Machine-learning estimates, not calculations

Formula	Functional	Remark	Result
TmAu(110)/hexagonal NbN(10-10) junction	surrogate r2SCAN+rVV10	-	work of separation per unit area 2.62 J/m²
CoGa(110)/AgInTe2(110) junction	surrogate r2SCAN+rVV10	this method failed a lab check: work of separation	work of separation per unit area 1.12 J/m²
Ba2PdF6(100)/monoclinic BiVO4(11-1) junction	surrogate r2SCAN+rVV10	-	work of separation per unit area 0.66 J/m²
ScGe(010)/TiSb2(101) junction	surrogate r2SCAN+rVV10	-	work of separation per unit area 1.6 J/m²
ScSe(100)/ThOS(001) junction	surrogate r2SCAN+rVV10	this method failed a lab check: work of separation	work of separation per unit area 1.5 J/m²
NbRu(110)/NbPd3(001) junction	surrogate r2SCAN+rVV10	-	work of separation per unit area 5.24 J/m²
YGe3(010)/PtGeSe(010) junction	surrogate r2SCAN+rVV10	this method failed a lab check: work of separation	work of separation per unit area 2.41 J/m²
RuO2(110)/V(100) junction	surrogate r2SCAN+rVV10	-	work of separation per unit area 6.13 J/m²
CaAg(001)/cubic BN(100) junction	surrogate r2SCAN+rVV10	this method failed a lab check: work of separation	work of separation per unit area 2.2 J/m²
TaN(11-20) [P-6m2]/CuAl2(110) junction	surrogate r2SCAN+rVV10	-	work of separation per unit area 3.16 J/m²
Al(111) deposited on CuAl2-structured W2B(101)	surrogate r2SCAN+rVV10	this method has passed no lab check, and failed one on pairs that react	interface separation energy 3.95 J/m²
Ti2AlC(0001)/CaGe2O5(010) junction	surrogate r2SCAN+rVV10	this method failed a lab check: work of separation	work of separation per unit area 2.82 J/m²
LaCuO2(01-12)/BaMg2Bi2(10-11) junction	surrogate r2SCAN+rVV10	-	work of separation per unit area 0.78 J/m²
LiB3O5(100)/YCrO3(100) junction	surrogate r2SCAN+rVV10	-	work of separation per unit area 1.99 J/m²
TaN(10-11) [P-62m]/FePt(101) junction	surrogate r2SCAN+rVV10	-	work of separation per unit area 2.83 J/m²
Ti3B4(001)/Nb2C(100) junction	surrogate r2SCAN+rVV10	-	work of separation per unit area 4.13 J/m²